Properties predicted by machine learning (not calculations)

| formula | space group | method | predicted Eg [eV] |
|---|---|---|---|
| monoclinic C14H9Cl2NO5 | P2_1/c, No. 14 | ML-HSE06 | 3.1 |
| monoclinic Sc2Sr2O5 | Cc, No. 9 | an ML model of an optimally tuned hybrid with spin-orbit coupling | 5.8 |
| trigonal CdGeSe | P3m1, No. 156 | ML-GW (G₀W₀@HSE06) | 0.6 |
| Rb2Hg2PdCl8 | C2/m | ML-HSE06 | 3.3 |
| KTlHg4Se3S3 | P2/c | ML-HSE06 | 1.5 |
| rhombohedral VMg6OF13 | R3m, No. 160 | ML-HSE06 | 3.7 |
| tetragonal AuMnF5 | P4/n, No. 85 | ML-HSE06 | 1.5 |
| VPO5 | P-3m1 | ML-GW (G₀W₀@r2SCAN) | 2.6 |
| monoclinic AlGe3N5 | C2/m, No. 12 | ML-DD-r2SCANH | 3.6 |
| SrCa3Si2 | Pmc21 | ML-HSE06 | 0.8 |
| TaCuBiB2Se10 | P1 | ML-HSE06 | 0.2 |
| trigonal V2BaO6 | P-31m, No. 162 | ML-DD-r2SCANH with spin-orbit coupling | 3.3 |
| monoclinic V5CrF24 | P2, No. 3 | ML-DD-r2SCANH with spin-orbit coupling | 4.2 |
| triclinic AuMo3GaV2S10 | P-1, No. 2 | ML-HSE06 | 1.2 |
| tetragonal ArBe3Te4Pd | P4_2/mmc, No. 131 | ML-HSE06 | 1.3 |
| orthorhombic MoNbAlO7 | P2_12_12, No. 18 | ML-HSE06 | 3.8 |
| Chevrel phase Mo6YbSe8 | - | ML-HSE06 | 0.0 |
| B6H9ClCuN2O4 | P-1 | ML-HSE06 | 3.8 |
| tetragonal PaLi2K2S4 | P4/nmm, No. 129 | ML-GW (G₀W₀@r2SCAN) | 2.0 |
| C14H12CdN4O2S2 | P-1 | ML-HSE06 | 3.8 |
| Rb3AuTe | P21/m | ML-HSE06 | 2.1 |
| orthorhombic AlNa3As2 | Ibam, No. 72 | ML-HSE06 | 1.6 |
| orthorhombic Ag2Ra2O5 | Pna2_1, No. 33 | ML-HSE06 | 2.7 |
| monoclinic Cu6BaTe6Se | P2, No. 3 | ML-HSE06 | 0.0 |